Rough figures, taken from calculations and perturbed at random.

In this work, the binding energy (positive means attraction) for neutral pair from neutral constituents for a defect pair of hafnium-site yttrium and the hydrogen interstitial in monoclinic HfO₂ at the approximate DFT-HSE06 level is 5.00 eV.
Estimated binding energy (positive means attraction) for neutral pair from neutral constituents for a defect pair of indium-site hafnium and a vacant indium site in InGaZnO₄ (#10, ordered alloy) (remark: Hf_In–v_In can rearrange into a lower defect; the host may rearrange around v_In(0)) (approximate DFT-HSE06): 2.3 eV.
Modelling a defect pair of hafnium-site titanium and the oxygen self-interstitial in monoclinic HfO₂ (#14) with approximate DFT-HSE06, one finds that the binding energy (positive means attraction) for neutral pair from neutral constituents is 0.05 eV.
Q: What is the approximate DFT-HSE06 binding energy (positive means attraction) for neutral pair from neutral constituents for a defect pair of molybdenum-site rhenium and sulfur-site selenium in molybdenite (MoS₂) (#194) (remark: the donor level of Re_Mo is probably too deep)? A: 0.06 eV.
The approximate DFT-HSE06 prediction for the binding energy (positive means attraction) for neutral pair from neutral constituents of a defect pair of silicon-site zirconium and the hydrogen interstitial in alpha-quartz SiO₂ is 0.37 eV.
The binding energy (positive means attraction) for neutral pair from neutral constituents for a defect pair of bismuth on a lattice site and nitrogen on a lattice site in Ge, according to approximate DFT-HSE06, is 1.84 eV.
The approximate DFT-HSE06 result for the binding energy (positive means attraction) for neutral pair from neutral constituents of a defect pair of a nitrogen antisite on the boron site and boron-site silicon in h-BN (remark: the host may rearrange around N_B–Si_B(0)) is about 1.05 eV.
This section concerns a defect pair of silicon-site germanium and silicon-site titanium in beta-Si₃N₄ (#176), whose binding energy (positive means attraction) for neutral pair from neutral constituents in approximate DFT-HSE06 is 0.1 eV.
The approximate DFT-HSE06 result for the binding energy (positive means attraction) for neutral pair from neutral constituents of a defect pair of gallium-site scandium and the hydrogen interstitial in GaN is about 0.10 eV.
For the binding energy (positive means attraction) for neutral pair from neutral constituents for a defect pair of oxygen-site fluorine and tin-site indium in rutile SnO₂ (#136), the approximate DFT-HSE06 value is about 3.06 eV.
Evaluating the binding energy (positive means attraction) for neutral pair from neutral constituents for Li on Zn's site next to interstitial H in zinc-blende ZnSe (F-43m) with approximate DFT-HSE06 gives 2.4 eV.
In this work, the binding energy (positive means attraction) for neutral pair from neutral constituents for Hf on Al's site next to a vacancy of O in α-Al2O3 (R-3c) at the approximate DFT-HSE06 level is 1.4 eV.
In approximate DFT-HSE06, the binding energy (positive means attraction) for neutral pair from neutral constituents associated with Ga on Zr's site next to N on O's site in monoclinic ZrO2 (P21/c) is about 2.43 eV.
Using approximate DFT-HSE06, we find that the binding energy (positive means attraction) for neutral pair from neutral constituents for a tellurium–zinc divacancy in ZnTe (remark: v_Te can rearrange into a lower defect) is about 3.46 eV.
As for a defect pair of a vacant titanium site and the hydrogen interstitial in rutile (TiO₂) (remark: sensitive to the host's soft mode; the host may rearrange around v_Ti–H_i(0); the host may rearrange around v_Ti(0)), the binding energy (positive means attraction) for neutral pair from neutral constituents with approximate DFT-HSE06 comes out at 2.03 eV.
Using approximate DFT-HSE06, we find that the binding energy (positive means attraction) for neutral pair from neutral constituents for a defect pair of oxygen-site fluorine and zinc-site tin in ZnO is about 1.91 eV.
